## tetragonal Y$_4$TlTeSe$_2$ (P4/mmm)
ML-r2SCAN results
unscreened plasma energy of the conduction electrons: 3.36 eV